## La<sub>2</sub>Ti<sub>2</sub>O<sub>7</sub> (lanthanum dititanate) [P2<sub>1</sub>/c], La<sub>i</sub> migration, ion charge: 3, path: the easiest
ML-r²SCAN on a learned potential's paths results
E<sub>mig</sub>: 1.58 eV

## AlAg<sub>3</sub>Sb<sub>2</sub>Se<sub>2</sub>S<sub>4</sub> [P2<sub>1</sub>/m], Ag vacancy (V<sub>Ag</sub>) diffusion, ion charge: 1, path: the easiest
ML-HSE06 on a learned potential's paths results
E<sub>mig</sub>: 0.31 eV

## Lu2Ti2O7 [P41212], Lu migration by the vacancy mechanism, charge: 3, path: the easiest
ML-r²SCAN on a learned potential's paths results
E<sub>mig</sub>: 2.42 eV

## CaCS3 [P-421c], Ca migration by the interstitial mechanism, charge: 2, path: the easiest
ML-r²SCAN on a learned potential's paths results
E<sub>mig</sub>: 0.44 eV